# ML estimates (not calculations)

Calculations on rhombohedral RbLaSe2(10-14) with a full-Heusler Co2FeAl(100) overlayer with ML-r2SCAN+rVV10 (remark: this method failed a lab check) yield a work of separation of 1.24 J m⁻².
Calculations on tetragonal CuInSe2(101) with an orthorhombic MgGeN2(010) overlayer with ML-r2SCAN+rVV10 (remark: this method failed a lab check) yield a work of separation of 0.88 J m⁻².
Calculations on orthorhombic MgGeN2(100) with a rhombohedral Th3N4(0001) overlayer with ML-r2SCAN+rVV10 (remark: this method failed a lab check) yield a work of separation of 2.21 J m⁻².
With ML-r2SCAN+rVV10, we obtain for rhombohedral Bi(01-12) with a tetragonal BaSe3(100) overlayer (remark: this method failed a lab check) a work of separation of 0.47 J m⁻².
Calculations on rhombohedral Ba2NF(0001) with a face-centered cubic Pd(100) overlayer with ML-r2SCAN+rVV10 (remark: this method failed a lab check) yield a work of separation of 1.31 J m⁻².
With ML-r2SCAN+rVV10, we obtain for cubic GeTe(110) with a tetragonal Bi2O2Te(103) overlayer (remark: this method failed a lab check) a work of separation of 0.61 J m⁻².
With ML-r2SCAN+rVV10, we obtain for rhombohedral GeSb2Te4(0001) with a cubic YH2(111) overlayer (remark: this method failed a lab check) a work of separation of 0.88 J m⁻².
Calculations on monoclinic Sb2AsS2(20-1) with a trigonal Ta2C(10-10) overlayer with ML-r2SCAN+rVV10 (remark: this method failed a lab check) yield a work of separation of 3.31 J m⁻².
With ML-r2SCAN+rVV10, we obtain for cubic SrS(100) with a cubic Nb3Pt(100) overlayer (remark: this method failed a lab check) a work of separation of 1.40 J m⁻².
Calculations on R-3m LiCoO2(10-14) on R-3m Bi2Se3(0001) with ML-r2SCAN+rVV10 (remark: this method failed a lab check) yield a work of separation of 0.44 J m⁻².
With ML-r2SCAN+rVV10, we obtain for Fm-3m BaTe(100) on Aem2 Bi2TeO5(100) (remark: this method failed a lab check) a work of separation of 0.48 J m⁻².
Calculations on P-3m1 Ge2As2Te5(0001) on Fm-3m ScSb(100) with ML-r2SCAN+rVV10 (remark: this method failed a lab check) yield a work of separation of 0.43 J m⁻².
Calculations on α-Al(100) with a body-centered cubic Nb(111) overlayer with ML-r2SCAN+rVV10 (remark: this method failed a lab check) yield a work of separation of 3.75 J m⁻².
With ML-r2SCAN+rVV10, we obtain for tetragonal Na2HgO2(110) with an orthorhombic Ba5Sb4(001) overlayer (remark: this method failed a lab check) a work of separation of 0.57 J m⁻².
With ML-r2SCAN+rVV10, we obtain for orthorhombic LaScO3(001) with a hexagonal La(0001) overlayer (remark: this method failed a lab check) a work of separation of 1.59 J m⁻².
With ML-r2SCAN+rVV10, we obtain for orthorhombic FeAl3Si2(110) with a cubic ScAs(100) overlayer, lattice match 2 (remark: this method failed a lab check) a work of separation of 1.37 J m⁻².
With ML-r2SCAN+rVV10, we obtain for face-centered cubic Au(111) with a rhombohedral CdCN2(01-12) overlayer (remark: this method failed a lab check) a work of separation of 0.86 J m⁻².
Calculations on monoclinic Al2O3(100) with a cubic ZnS(110) overlayer with ML-r2SCAN+rVV10 (remark: this method failed a lab check) yield a work of separation of 0.28 J m⁻².
With ML-r2SCAN+rVV10, we obtain for anti-ThCr2Si2-type La2BiO2(101) with a rhombohedral CdCl2(0001) overlayer (remark: this method failed a lab check) a work of separation of 0.56 J m⁻².
Calculations on hexagonal LaGa2(10-11) with a cubic ScS(100) overlayer with ML-r2SCAN+rVV10 (remark: this method failed a lab check) yield a work of separation of 1.10 J m⁻².
Calculations on orthorhombic Cu3Ge(100) with a face-centered cubic Pd(111) overlayer with ML-r2SCAN+rVV10 (remark: this method failed a lab check) yield a work of separation of 3.66 J m⁻².
Calculations on hexagonal CaP(10-10) with a CsCl-type HoMg(100) overlayer with ML-r2SCAN+rVV10 (remark: this method failed a lab check) yield a work of separation of 1.88 J m⁻².
With ML-r2SCAN+rVV10, we obtain for orthorhombic SrGd2O4(100) with a cubic TbNiSb(110) overlayer, lattice match 2 (remark: this method failed a lab check) a work of separation of 1.13 J m⁻².
With ML-r2SCAN+rVV10, we obtain for rhombohedral MgB9N(0001) with a cubic perovskite RbCaF3(100) overlayer (remark: this method failed a lab check) a work of separation of 0.82 J m⁻².
Calculations on tetragonal TaO2(101) with an orthorhombic AlGaN2(100) [wurtzite (11-20)] overlayer, lattice match 2 with ML-r2SCAN+rVV10 (remark: this method failed a lab check) yield a work of separation of 2.92 J m⁻².
With ML-r2SCAN+rVV10, we obtain for Pm-3m CsBr(100) on Im-3m K(110), fit 2 (remark: this method failed a lab check) a work of separation of 0.32 J m⁻².
Calculations on cubic TiN(100) with a hexagonal Mg(0001) overlayer with ML-r2SCAN+rVV10 (remark: this method failed a lab check) yield a work of separation of 1.04 J m⁻².
With ML-r2SCAN+rVV10, we obtain for cubic HfO2(110) with an orthorhombic Ag3PSe4(110) overlayer (remark: this method failed a lab check) a work of separation of 0.65 J m⁻².
Calculations on rhombohedral Ba3As2O8(0001) with a tetragonal CuGaTe2(110) overlayer with ML-r2SCAN+rVV10 (remark: this method failed a lab check) yield a work of separation of 0.23 J m⁻².
Calculations on cubic Si(111) with a cubic K2PdCl6(111) overlayer, lattice match 2 with ML-r2SCAN+rVV10 (remark: this method failed a lab check) yield a work of separation of 1.66 J m⁻².
With ML-r2SCAN+rVV10, we obtain for orthorhombic CaZrO3(001) with a monoclinic Ta2O5(100) overlayer (remark: this method failed a lab check) a work of separation of 1.98 J m⁻².
With ML-r2SCAN+rVV10, we obtain for Fm-3m NaI(100) on R-3c AlF3(10-14) (remark: this method failed a lab check) a work of separation of 0.47 J m⁻².